Rough figures, taken from calculations and perturbed at random

crystal  symmetry  system  functional  remark  result
zinc-blende cadmium telluride  F4̄3m, #216  interstitial gold diffusion, 1+ charge state  approximate r²SCAN  -  3D migration energy barrier Em 0.21 eV
4H-silicon carbide  P6₃mc, #186  silicon-vacancy-assisted migration of silicon-site selenium, 1+ charge state, unpaired electrons: 1  approximate r²SCAN  -  (0 0 1) in-plane migration barrier 6.19 eV
Ni  Fm-3m  W migration by the vacancy mechanism, fcc, on Ni's site, paired with a vacancy of Ni  approximate r²SCAN  -  3D migration energy barrier Em 1.79 eV
zinc-blende gallium(III) arsenide  F4̄3m, #216  gallium-vacancy-assisted migration of gallium-site zinc, 4- charge state  approximate r²SCAN  The guest and the vacancy have formal charges of one sign, so they may repel, and be kept together only by the definition  3D migration energy barrier Em 2.34 eV
YOF  R-3m  In migration by the vacancy mechanism, rhombohedral, on Y's site, paired with a vacancy of Y, charge -3  approximate r²SCAN  -  (0 0 1) in-plane migration barrier 3.03 eV
bcc tantalum metal  Im3̄m, #229  interstitial boron diffusion  approximate r²SCAN  -  3D migration energy barrier Em 0.67 eV
In2O3  Ia-3  Ti migration by the interstitial mechanism, bixbyite, charge +4  approximate HSE  In r2SCAN a form with the displaced host atom further from the guest, or the host further rearranged, lies up to 0.2 eV below the lowest compact form  3D migration energy barrier Em 1.35 eV
rutile germanium oxide  P4₂/mnm, #136  interstitial bromine diffusion, 1- charge state  approximate r²SCAN  -  3D migration energy barrier Em 0.71 eV
bixbyite scandium(III) oxide  Ia3̄, #206  scandium-vacancy-assisted migration of scandium-site germanium, 2- charge state  approximate HSE  -  3D migration energy barrier Em 2.53 eV
diamond-cubic silicon  Fd3̄m, #227  interstitial vanadium diffusion, neutral charge state, unpaired electrons: 1  approximate r²SCAN  If the spin changes on the way, to 5 unpaired electrons, the barrier in r2SCAN could be as low as 1.18 eV; In HSE06 the form with 5 unpaired electrons is 0.09 eV lower, and its own barrier is 1.00 eV; If the spin changes on the way, to 3 unpaired electrons, the barrier in r2SCAN could be as low as 1.38 eV; If the spin changes on the way, to 3 unpaired electrons, the barrier in HSE06 could be as low as 1.12 eV  3D migration energy barrier Em 1.54 eV
fcc elemental silver  Fm3̄m, #225  silver-vacancy-assisted migration of silver-site cobalt  approximate r²SCAN  -  3D migration energy barrier Em 0.75 eV
rutile stannic oxide  P4₂/mnm, #136  interstitial potassium diffusion, 1+ charge state  approximate r²SCAN  -  migration barrier along [0 0 1] 0.04 eV
wurtzite aluminum nitride  P6₃mc, #186  nitrogen-vacancy-assisted migration of nitrogen-site sulfur, 2+ charge state  approximate r²SCAN  The guest and the vacancy have formal charges of one sign, so they may repel, and be kept together only by the definition  (0 0 1) in-plane migration barrier 4.73 eV
wurtzite gallium(III) nitride  P6₃mc, #186  interstitial boron diffusion, 3+ charge state  approximate HSE  -  (0 0 1) in-plane migration barrier 2.02 eV
zinc-blende gallium(III) phosphide  F4̄3m, #216  interstitial antimony diffusion, 1+ charge state  approximate r²SCAN  -  3D migration energy barrier Em 1.15 eV
hexagonal boron nitride  P6₃/mmc, #194  interstitial palladium diffusion, neutral charge state  approximate r²SCAN  -  (0 0 1) in-plane migration barrier 0.12 eV